Surrogate-model predictions

With ML-estimated r2SCAN+rVV10, we obtain for β-Co(111) deposited on TiRu(100) a W_sep of 4.76 J/m2. With ML-estimated r2SCAN+rVV10, we obtain for P4/mmm FePt(001) on P-3m1 AgScSe2(10-12) (remark: this method failed a lab check: work of separation) a W_sep of 2.34 J/m2. With ML-estimated r2SCAN+rVV10, we obtain for YB6(111) deposited on SrTl(111) a W_sep of 1.43 J/m2. Calculations on Ta5Si3(101) deposited on ZnPtF6(01-12) with ML-estimated r2SCAN+rVV10 (remark: this method failed a lab check: work of separation) yield a W_sep of 4.33 J/m2. Calculations on hexagonal La(0001) deposited on NbBO4(110) with ML-estimated r2SCAN+rVV10 (remark: this method failed a lab check: work of separation) yield a W_sep of 2.08 J/m2. Calculations on LaRu2(111) deposited on NaI(100) with ML-estimated r2SCAN+rVV10 (remark: this method failed a lab check: work of separation) yield a W_sep of 0.64 J/m2. Calculations on the Pb(111)–CrB-structured NbB(111) interface with ML-estimated r2SCAN+rVV10 (remark: this method has passed no lab check, and failed one on pairs that react) yield a W_sep of 1.9 J/m2. Calculations on BaSnO3(100) deposited on GeF2(011) with ML-estimated r2SCAN+rVV10 yield a W_sep of 1.15 J/m2. Calculations on F-43m InP(110) on I4mm Pb2ZrTiO6(100) [perovskite (110)] with ML-estimated r2SCAN+rVV10 yield a W_sep of 0.98 J/m2. With ML-estimated r2SCAN+rVV10, we obtain for Pt(110) deposited on WC(11-20) a W_sep of 5.16 J/m2. Calculations on NbAs(103) deposited on KDyS2(0001) with ML-estimated r2SCAN+rVV10 (remark: this method failed a lab check: work of separation) yield a W_sep of 0.29 J/m2. With ML-estimated r2SCAN+rVV10, we obtain for AlN(0001)A deposited on MgI2(0001) a W_sep of 0.27 J/m2. Calculations on Nb3S4(11-20) deposited on Ni(111) with ML-estimated r2SCAN+rVV10 yield a W_sep of 1.99 J/m2. Calculations on Bi2Te3(0001) deposited on YNbO4(010) with ML-estimated r2SCAN+rVV10 yield a W_sep of 0.27 J/m2. With ML-estimated r2SCAN+rVV10, we obtain for Pnnm InS(101) on Fm-3m Rb2PtCl6(111) a W_sep of 0.37 J/m2. With ML-estimated r2SCAN+rVV10, we obtain for Cu6Sn5(110) deposited on MoP(0001) a W_sep of 3.48 J/m2. With ML-estimated r2SCAN+rVV10, we obtain for Pm-3m LaSn3(110) on Fm-3m Ir(111) a W_sep of 2.99 J/m2. With ML-estimated r2SCAN+rVV10, we obtain for Fm-3m PbS(100) on P63/mmc SrAgP(10-10) a W_sep of 0.88 J/m2. Calculations on the Cu(001)–molybdenum disilicide-structured MoSi2(110) interface with ML-estimated r2SCAN+rVV10 (remark: this method has passed no lab check, and failed one on pairs that react) yield a W_sep of 3.32 J/m2. Calculations on HoS(100) deposited on Y2Si2O7(110) with ML-estimated r2SCAN+rVV10 (remark: this method failed a lab check: work of separation) yield a W_sep of 1.22 J/m2. Calculations on R-3m Bi(0001) on P-3m1 Ba5Ta4O15(0001) with ML-estimated r2SCAN+rVV10 (remark: this method failed a lab check: work of separation) yield a W_sep of 0.31 J/m2. Calculations on PbI2(0001) [4H polytype] deposited on NaCl(110) with ML-estimated r2SCAN+rVV10 yield a W_sep of 0.21 J/m2. Calculations on VRh3(100) deposited on CaCd2P2(0001) with ML-estimated r2SCAN+rVV10 (remark: this method failed a lab check: work of separation) yield a W_sep of 2.17 J/m2. With ML-estimated r2SCAN+rVV10, we obtain for YAg(111) deposited on TiB(001) a W_sep of 2.9 J/m2. Calculations on P63/mmc Hf(10-11) on Pm-3m Fe4N(110) with ML-estimated r2SCAN+rVV10 yield a W_sep of 3.99 J/m2. With ML-estimated r2SCAN+rVV10, we obtain for YGe(111) deposited on W2B(101) a W_sep of 3.26 J/m2. With ML-estimated r2SCAN+rVV10, we obtain for Fd-3m YNi2(111) on Pm-3m AuZn(111) a W_sep of 3.37 J/m2. Calculations on Pm-3m LaPd3(100) on Pnma PtSi(100) with ML-estimated r2SCAN+rVV10 yield a W_sep of 3.58 J/m2. With ML-estimated r2SCAN+rVV10, we obtain for LiTl(100) deposited on Si(100) (remark: this method failed a lab check: work of separation) a W_sep of 1.51 J/m2. Calculations on WSi2(101) deposited on LaZn5(0001) with ML-estimated r2SCAN+rVV10 yield a W_sep of 2.62 J/m2. With ML-estimated r2SCAN+rVV10, we obtain for Ba2ZnSb2(110) deposited on Ga2Te5(100) a W_sep of 0.67 J/m2. With ML-estimated r2SCAN+rVV10, we obtain for Sm2O2S(0001) deposited on CdGeAs2(110) a W_sep of 0.7 J/m2.